Surrogate-model predictions

wurtzite GaN, complex of an extra N atom between lattice sites and the K_i defect at nearest-neighbour separation
functional: ML-predicted HSE06
complex binding energy, K_i(+1) + N_i(+1) → K_i–N_i(+2): -0.39 eV

polar orthorhombic HfO2, O monovacancy directly beside the Si_O substitutional defect
functional: estimated HSE06
neutral binding energy: 3.3 eV

β-Ga2O3 [C2/m], complex of As substituting for Ga and an O atom at an interstitial site
functional: ML-HSE06
binding energy with pair and constituents neutral: 1.72 eV

3C-SiC [F-43m], Cl_Si-Se_Si pair
functional: ML-predicted HSE06
E_B (neutral): 1.52 eV

sapphire (Al2O3), Cu on Al's site next to Zr on Al's site
functional: ML-estimated HSE06
defect-pair binding energy for Cu_Al(-2) + Zr_Al(+1) → Cu_Al–Zr_Al(-1): 1.49 eV